## amorphous Hf66Nb19Si15 oxynitride with 34% N
ML-r2SCAN+rVV10 results
remark: a learned potential made the glass
mean coordination of the cations: 5.66

## Ti₃Cr₄FeRh₈ in C2/m
ML-r²SCAN results
resistivity times mean free path along best axis: 15.1 ×10⁻¹⁶ Ω m²

## CrTiS₂ in P-3m1
ML-r²SCAN results
states at Fermi level: 0.471 per eV per atom

## ThCoSi in P6₃/mmc
ML-r²SCAN results
resistivity times mean free path along worst axis: 24.8 ×10⁻¹⁶ Ω m²

## Sr₂YVO₆ in P2₁/c
ML-r2SCAN+U results
transverse sound speed: 3.73 km/s

## MnTiTaSe₂S₂ in P-3m1
ML-r²SCAN results
log moment slope with log volume: 0.49

## Sr₃Mn₂PtO₉ in R-3m
ML-r2SCAN+U shifted to the HSE06 gap results
refractive index at 589 nm (along c): 2.86

## KNi2CoO6 in C2/m
ML-r2SCAN+U results
universal anisotropy index: 7.5